A fitted model's guesses for possibly hypothetical materials (not calculations).

Crystal & Space group & Functional & Interband contribution to ε$_{2}$ at 0.75 eV \\
\hline
GeRh$_{2}$Cu & #123 & ML-r²SCAN & 27.8 \\
Ca6Sb3P4Pd2Au6 & Cmmm & ML-r²SCAN & 15.7 \\
Dy$_{9}$Sb$_{5}$O$_{5}$ & #146 & ML-r²SCAN & 6.4 \\
Ba$_{3}$Pt$_{7}$Pd$_{2}$ & #2 & ML-r²SCAN & 29.2 \\
LaCuSnSe & #139 & ML-r²SCAN & 12.4 \\
TiPdSn2 & Pmn21 & ML-r²SCAN & 39.0 \\
PdAuZn & #107 & ML-r²SCAN & 27.5 \\
Th$_{4}$GaGeTe & #63 & ML-r²SCAN & 41.9 \\
Ca$_{3}$Mg$_{12}$Ga & #123 & ML-r²SCAN & 71 \\
LaY13GaAg6Pt2 & Im-3 & ML-r²SCAN & 47.6 \\
Al$_{4}$NbCo$_{3}$ & #47 & ML-r²SCAN & 39.0 \\
La$_{2}$NiRh & #11 & ML-r²SCAN & 21.3 \\
Nb5VW2 & I4/mmm & ML-r²SCAN & 49.4 \\
In$_{3}$Ga$_{3}$Cu$_{8}$SnRh$_{6}$ & #156 & ML-r²SCAN & 38.8 \\
Hf2IrRh5 & Pbam & ML-r²SCAN & 45.3 \\
YAg$_{9}$In$_{2}$ & #166 & ML-r²SCAN & 77 \\